Ag2SnTe2Se in Cmc21, P on Se's site, in the growth that favours it most
functional: ML-r2SCAN+rVV10 with HSE06 band edges
remark: further charges may be stable
midgap formation energy: 0.72 eV

Ca8As2S5 in C2/m, Mn on As's site, in the growth that favours it most
functional: ML-r2SCAN with HSE06 band edges
remark: further charges may be stable
midgap formation energy: 0.98 eV

C7H11NO4 in P21, substitutional S impurity at the N site, in the growth environment that most promotes this defect
functional: ML-r2SCAN with HSE06 band edges
remark: further charges may be stable
midgap formation energy: 2.46 eV

Sr9Sn3O2 in P-3m1, Bi interstitial
functional: an ML model of the study of a defect (r2SCAN, against HSE06's band edges)
remark: further charges may be stable
ΔEf of the defect at midgap under optimal growth conditions for its formation: 2.43 eV

gallium mononitride in P63mc, substitutional Fe impurity at the Ga site
functional: an ML model of the study of a defect (r2SCAN, against HSE06's band edges)
remark: further charges may be stable
ΔEf of the defect at midgap under optimal growth conditions for its formation: 1.33 eV

strontium zirconium trioxide in P-421m, antisite Zr on the Sr sublattice, in the growth environment that most promotes this defect
functional: ML-r2SCAN with HSE06 band edges
remark: further charges may be stable
midgap formation energy: -1.95 eV

ordered Mg0.5Hg0.5Te in R3m, antisite Te on the Hg sublattice, in the growth environment that most promotes this defect
functional: ML-r2SCAN+rVV10 with HSE06 band edges
remark: further charges may be stable
midgap formation energy: 1.54 eV

niobium iron antimonide half-Heusler, substitutional Sm impurity at the Sb site, in the growth environment that most promotes this defect
functional: ML-r2SCAN with HSE06 band edges
remark: further charges may be stable
midgap formation energy: 3.94 eV

lutetium stannate in Fd-3m, substitutional Pr impurity at the Lu site, in the growth environment that most promotes this defect
functional: ML-r2SCAN with HSE06 band edges
remark: further charges may be stable
midgap formation energy: 0.09 eV

hafnium(IV) oxide in P21/c, substitutional vanadium impurity at the Hf site, in the growth environment that most promotes this defect
functional: ML-r2SCAN with HSE06 band edges
remark: further charges may be stable
midgap formation energy: 1.09 eV

Ba2ZrO4 in I4/mmm, substitutional N impurity at the O site
functional: an ML model of the study of a defect (r2SCAN, against HSE06's band edges)
remark: further charges may be stable
ΔEf of the defect at midgap under optimal growth conditions for its formation: 1.38 eV

W4O11I2 in C2/c, antisite O on the W sublattice
functional: an ML model of the study of a defect (r2SCAN, against HSE06's band edges)
remark: further charges may be stable
ΔEf of the defect at midgap under optimal growth conditions for its formation: 5.26 eV

Mg2Ge3O8 in C2/m, substitutional Li impurity at the Mg site, in the growth environment that most promotes this defect
functional: ML-r2SCAN with HSE06 band edges
remark: further charges may be stable
midgap formation energy: 0.64 eV

cadmium(II) telluride in P6422, substitutional Li impurity at the Cd site, in the growth environment that most promotes this defect
functional: ML-r2SCAN+rVV10 with HSE06 band edges
remark: further charges may be stable
midgap formation energy: 0.25 eV

arsenious oxide in Pccn, substitutional Br impurity at the O site
functional: an ML model of the study of a defect (r2SCAN+rVV10, against HSE06's band edges, with one trapped carrier's self-interaction removed)
remark: further charges may be stable
ΔEf of the defect at midgap under optimal growth conditions for its formation: 1.63 eV

Sr6TiO8 in Fm-3m, Al on Ti's site, in the growth that favours it most
functional: ML-r2SCAN with HSE06 band edges
remark: further charges may be stable
midgap formation energy: 0.61 eV